Task: estimate the ML-DFT (r2SCAN) result for the Cd2SeTe(001)/TaIr interface.
Answer: specific interfacial energy 1.17 J m-2

Q: What does ML-DFT (r2SCAN) give for the In2AsP(001)/WSi2 interface?
A: The specific interfacial energy is 1.86 J m-2.

Task: estimate the ML-DFT (r2SCAN) result for the β-Ga2O3(100)/Li interface.
Answer: specific interfacial energy -6.17 J m-2

Task: estimate the ML-DFT (r2SCAN) result for the AlGaN2(10-10)/Zr3Si2 interface.
Answer: specific interfacial energy 0.64 J m-2